Machine-learning estimates for known or invented materials

We ran ML-r2SCAN+rVV10 on amorphous B58La42 oxide (remark: a learned potential made the glass) and found that its formation energy is -3.17 eV/atom.
When amorphous 87.6HfO₂·12.4Al₂O₃ is calculated with ML-r2SCAN+rVV10 (remark: a learned potential made the glass), the formation energy is -3.63 eV/atom.
We ran ML-r2SCAN+rVV10 on amorphous (ZrO₂)₀.₄₂(HfO₂)₀.₃₅(TiO₂)₀.₂₃ (remark: a learned potential made the glass) and found that its formation energy is -3.61 eV/atom.
We ran ML-r2SCAN on Fe₆₃La₇B₃₀ glass (remark: a learned potential made the glass) and found that its formation energy is 0.01 eV/atom.
We ran ML-r2SCAN+rVV10 on amorphous 81HfO₂·14.9P₂O₅·4.2Nb₂O₅ (remark: a learned potential made the glass) and found that its formation energy is -3.32 eV/atom.
When amorphous 33.3La₂O₃·40HfO₂·26.7ZrO₂ is calculated with ML-r2SCAN+rVV10 (remark: a learned potential made the glass), the formation energy is -3.75 eV/atom.
We ran ML-r2SCAN+rVV10 on amorphous 52SiO₂·38TiO₂·10MgO (remark: a learned potential made the glass) and found that its formation energy is -3.07 eV/atom.
When amorphous Ge₅₈Si₈Se₃₄ is calculated with ML-r2SCAN+rVV10 (remark: a learned potential made the glass), the formation energy is -0.03 eV/atom.
We ran ML-r2SCAN+rVV10 on amorphous 52.1SrO·35.4WO₃·8.3ZrO₂·4.2Y₂O₃ (remark: a learned potential made the glass) and found that its formation energy is -3.01 eV/atom.
When amorphous 61SiO₂·23TiO₂·16CaO is calculated with ML-r2SCAN+rVV10 (remark: a learned potential made the glass), the formation energy is -3.11 eV/atom.
We ran ML-r2SCAN+rVV10 on amorphous Sb₁₉P₁₇S₆₄ (remark: a learned potential made the glass) and found that its formation energy is -0.19 eV/atom.
We ran ML-r2SCAN+rVV10 on amorphous 63WO₃·37SiO₂ (remark: a learned potential made the glass) and found that its formation energy is -2.43 eV/atom.
When amorphous 40.8B₂O₃·49.3SiO₂·9.9GeO₂ is calculated with ML-r2SCAN+rVV10 (remark: a learned potential made the glass), the formation energy is -2.64 eV/atom.
When amorphous Te80In20 oxide is calculated with ML-r2SCAN+rVV10 (remark: a learned potential made the glass), the formation energy is -1.24 eV/atom.
We ran ML-r2SCAN on W₅₇Al₂₃Hf₂₀ glass (remark: a learned potential made the glass) and found that its formation energy is 0.15 eV/atom.
When amorphous Nb54Hf27La19 oxide is calculated with ML-r2SCAN+rVV10 (remark: a learned potential made the glass), the formation energy is -3.27 eV/atom.